a-Hf₀.₅₂Al₀.₄₈O₁.₂₁₅N₀.₃₆₃ | ML-r2SCAN+rVV10 (remark: a learned potential made the glass) | formation energy -3.0 eV/atom
Ta metallic glass (3.464 g/cm3) | ML-r2SCAN+rVV10 (remark: a learned potential made the glass) | formation energy 0.4 eV/atom
a-W₁₄B₁₈C₁₂Te₅₆ (at.%) | ML-r2SCAN meta-GGA (remark: a learned potential made the glass) | formation energy 0.0 eV/atom
a-(TiO₂)₀.₅₂(SiO₂)₀.₃₂₄(La₂O₃)₀.₁₅₆ | ML-r2SCAN+rVV10 (remark: a learned potential made the glass) | formation energy -3.4 eV/atom
amorphous Y75Ti25 oxide | ML-r2SCAN+rVV10 (remark: a learned potential made the glass) | formation energy -3.7 eV/atom
a-(SiO₂)₀.₄₉₂(ZrO₂)₀.₄₆₁(Y₂O₃)₀.₀₄₇ | ML-r2SCAN+rVV10 (remark: a learned potential made the glass) | formation energy -3.3 eV/atom
a-(SnO₂)₀.₈₀₂(In₂O₃)₀.₀₉₉(SiO₂)₀.₀₉₉ | ML-r2SCAN+rVV10 (remark: a learned potential made the glass) | formation energy -1.8 eV/atom
amorphous Y36Al33Si19Ti12 oxide | ML-r2SCAN+rVV10 (remark: a learned potential made the glass) | formation energy -3.4 eV/atom
amorphous Ta51Hf25C15La9 oxide | ML-r2SCAN+rVV10 (remark: a learned potential made the glass) | formation energy -3.2 eV/atom
Co₅₈Ta₂₂Hf₂₀ metallic glass (at.%) | ML-r2SCAN meta-GGA (remark: a learned potential made the glass) | formation energy -0.1 eV/atom
a-Ta₆₄Pd₁₉H₁₇ (at.%, 2.190 g/cm3) | ML-r2SCAN+rVV10 (remark: a learned potential made the glass) | formation energy 0.0 eV/atom
amorphous B73Al18Cu9 oxide | ML-r2SCAN+rVV10 (remark: a learned potential made the glass) | formation energy -2.6 eV/atom
a-Ge₄₉Sb₉Te₂₄Se₁₈ (at.%) | ML-r2SCAN+rVV10 (remark: a learned potential made the glass) | formation energy 0.0 eV/atom
a-(GeO₂)₀.₆₁(SiO₂)₀.₂₆(B₂O₃)₀.₁₃ | ML-r2SCAN+rVV10 (remark: a learned potential made the glass) | formation energy -2.2 eV/atom
a-Ta₃₈Ca₃₆As₂Se₂₄ (at.%) | ML-r2SCAN+rVV10 (remark: a learned potential made the glass) | formation energy -0.5 eV/atom
a-(HfO₂)₀.₅₆₈(GeO₂)₀.₁₉₇(Al₂O₃)₀.₀₉₃(BaO)₀.₁₄₂ | ML-r2SCAN+rVV10 (remark: a learned potential made the glass) | formation energy -3.2 eV/atom